fcc gold, dilute Ta solute; ML-r2SCAN; heat of solution from its element: 0.41 eV
Cu2HgSiSSe3 (space group Cm), interstitial copper (Cu_i) diffusion, ion charge: 1, path: the easiest; ML-r2SCAN on a learned potential's paths; migration barrier: 0.22 eV
β-Al1.5Ga0.5O3/β-AlIn0.25Ga0.75O3 on β-Ga2O3(010); an ML model of a dielectric-dependent hybrid + spin-orbit coupling (remark: this method failed a lab check); electron barrier from the first layer into the second: -0.85 eV
ordered MgSe0.8S0.2 (space group Immm), substitutional nitrogen on the sulfur site; ML-r2SCAN with HSE06 band edges (remark: further charges may be stable); transition level above valence band (0/-1): 0.15 eV
AgAlO2 (space group R-3m), C on O's site; ML-r2SCAN with HSE06 band edges (remark: further charges may be stable); transition level above valence band (+1/0): 0.86 eV
Ba2YbSbO6 (space group Fm-3m), substitutional nitrogen on the oxygen site; ML-HSE06 (remark: further charges may be stable); transition level above valence band (0/-1): 2.40 eV
Al5C3N (0001) on an InVO4 (011) substrate; ML-r2SCAN+rVV10 with HSE06 band edges; valence offset (film less substrate): 3.05 eV
Sr3Y6Mn4Rh2Au8 (space group P-62m); ML-r2SCAN; formation energy: -0.67 eV per atom
amorphous Si48B47W5 oxynitride with 23% N; ML-r2SCAN+rVV10 (remark: a learned potential made the glass); formation energy: -2.27 eV/atom
Ca4In3H17 (space group P21/c); ML-r2SCAN; static dielectric constant: 13.1
crystalline BiWN2–a-HfSiO4 interface; ML-r2SCAN (remark: a learned potential made the glass; this method failed a lab check); effective work function: 4.49 eV
largely disordered Sc3Os–a-ZrO2 interface; ML-r2SCAN (remark: a learned potential made the glass; this method failed a lab check); effective work function: 3.51 eV